# A fitted model's guesses for known or invented materials

Compound, Symmetry, System, Functional, Result
CuLaCaTe₂Se, Cmcm, temperature: 300 K, ML-r2SCAN+rVV10, isotopically pure lattice thermal conductivity 1.52 W/m-K
Cd₂RaSb₂, P3̄m1, temperature: 300, ML-r2SCAN+rVV10, "isotopically pure average lattice thermal conductivity at room temperature (r2SCAN, BTE) 2.41 W/m-K"